Estimates, from a fitted model

Exercise 4. Use the fact that the ML-estimated elastic constant C12 of Cu<sub>2</sub>AlHf (Fm-3m, no. 225) is 119 gigapascals.
Near room temperature, the ML-estimated C12 of Rb<sub>0.97</sub>Te<sub>0.03</sub>NiCl<sub>3</sub> is 15 GPa.
The ML-estimated C12 shown by barium chlorobromide is 19.3 GPa.